formula; symmetry; system; theory; remark; result
cesium cerium yttrium sulfide (Cs3CeY2S6); No. 12; -; ML-DFT (r2SCAN); -; ΔE_f -2.14 eV/atom
intermetallic CaRh3Sn2(0001); No. 191; -; ML-DFT (r2SCAN); -; electron work function 4.09 eV
TlCe(SO4)2(01-18); No. 166; from the bulk band edges; ML-r2SCAN+U; -; IP 5.88 eV
amorphous Hf48Zn26Sb26 oxide; -; -; ML-r2SCAN+rVV10; a learned potential made the glass; density 7.66 g/cm3
Mg8Te7Se; F-43m; -; ML-r2SCAN+rVV10; -; average linear thermal expansion coefficient at 300 K 5.2 10⁻⁶/K
amorphous La93Zr7 oxide; -; -; ML-r2SCAN with HSE06's shift; "a learned potential made the glass; this method failed a lab check"; estimated optical band gap (Tauc) 4.91 eV
Ti(0001) on Si2N2O(110) (sinoite structure); -; -; ML-r2SCAN+rVV10 with HSE06 band edges; -; n-type barrier height 3.30 eV
palladium gold vanadium sulfide (PdAuV2S4); No. 164; -; ML-DFT (PBEsol); -; bulk modulus B 126 GPa